Formula, Symmetry, Functional, Result
GeP2Se6, R3, ML-r2SCAN+rVV10, isochoric specific heat at 298 K 0.33 J/(g K)
Ru2GaSn, Fm-3m, ML-DFT-r2SCAN, interband ε2 (0.5 eV) 16
HfCoAg2O4, Pc, ML-r2SCAN+U and HSE06, largest shear d 17 pC/N
SnAu2BaSe4, I222, ML-r2SCAN+rVV10 and r2SCAN, largest clamped film e31f 0.23 C/m²